- triclinic LaY4Sc3GeO14 (P-1, No. 2): ML-r²SCAN heat of formation -3.61 eV per atom
- orthorhombic Ge2Te (Cmcm, No. 63): ML-r²SCAN+D4 heat of formation 0.03 eV per atom